Values estimated by a neural network

compound	space group	method	resistivity ρ at 300 K [μΩ cm]
hexagonal ZrHf3Ca4Si8	P63mc, No. 186	ML-r2SCAN meta-GGA	56
Ba2Ge	I4/mmm	ML-r2SCAN meta-GGA	126